Neither calculated nor measured, every value below is a machine-learned model's estimate of what the named method would find. Some random noise has been added.

As for the first-neighbour pair formed by a substitutional Nb atom and the Cd-on-Si substitution in Si (Fd-3m), the pair dissociation energy (energy needed to split the neutral pair into isolated neutral defects) with estimated HSE06 comes out at 1.2 eV.
Estimated HSE06 | hafnon, HfSiO4 with one Zn atom in an interstitial position sitting right next to P occupying one Hf site | pair binding energy (neutral charge states, negative if unbound) | 4.4 eV
The table lists the estimated HSE06 association energy (energy released on pairing, with all species neutral) for an interstitial Ag atom immediately neighbouring the As-on-Ge substitution in Ge as about 0.2 eV.
Applied to K(110) bonded to rhombohedral perovskite-type LaAlO3(11-20) with 6.6e14 Cl atoms per square centimetre in between (remark: not checked against measurements), estimated r2SCAN gives the relaxed separation work (lower of the values for leaving the impurity on the film or on the substrate) as 0.4 J/m2.
For TiN(001) deposited over S at 0.41 monolayer coverage on fluorite-type SrF2(110) (remark: this method failed a lab check: a work of adhesion's change between two substrates), the interfacial work of separation (both surfaces relaxed, impurity retained by the one that binds it more strongly) at the estimated r2SCAN+rVV10 level of theory is about 0.34 J/m2.
According to estimated HSE06, the pair binding strength (energy by which the neutral pair lies below its separate neutral constituents) for the 1NN complex of the C_Si substitutional defect with a substitutional Nb atom in silicon equals about 1.5 eV.
We consider H at a site normally held by Ge and the Cr_Ge substitutional defect on neighbouring sites in germanium, for which the estimated HSE06 neutral-pair binding energy (positive when the pair is more stable than its separate neutral parts) is about 1.5 eV.
The entry for Si containing one Zr atom in an interstitial position attached to a vacant site bordered by one Al in substitutional positions (remark: all defects neutral) records the estimated HSE06 incremental interstitial binding energy as 2.1 eV.
Estimated HSE06 predicts the vacancy-dopant cluster binding energy (amount by which the neutral cluster lies below all its isolated neutral parts) for a dopant-vacancy complex of composition Te3ZnV in silicon to be about 10.4 eV.
We report the estimated r2SCAN work of separation after relaxation for Au(001) in contact with PtCoO2(01-12) (delafossite structure) across an interface containing O at a coverage of 0.70 ML (remark: not checked against measurements) as 0.9 J/m².
For the segregation energy per dopant atom of WSi2 on Ge(001) with Te substituting for Ge at the interface (remark: an idealized interface), estimated r2SCAN yields -2.3 eV.
The neutral-state binding energy that estimated HSE06 assigns to the first-neighbour pair formed by the Sb-on-O substitution and substitutional B on the Ga site in crystalline InGaZnO4, with Ga and Zn ordered in rows is about 1.77 eV.
For the defect binding energy (pair and separate parts all uncharged, positive means bound) of an interstitial W atom paired with Nb at an interstitial site at nearest-neighbour distance in monoclinic ZrO2, estimated HSE06 yields 0.1 eV.
If you need the relaxed film-substrate work of separation for the interface between Nb(110) and polar orthorhombic hafnia-type ZrO2(100) containing H at a coverage of 0.80 ML (remark: this method failed a lab check: a work of adhesion's change between two substrates), estimated r2SCAN+rVV10 gives about 1.46 J/m2.
In estimated r2SCAN+rVV10, the work of separation (relaxed, with the impurity staying on whichever surface gives the lower energy) associated with the Al3Sc(111)/C40-type TaSi2(0001) boundary decorated with an amount of F equivalent to 0.33 ML (remark: this method has passed no lab check, and failed one on pairs that react) is about 1.52 J/m².
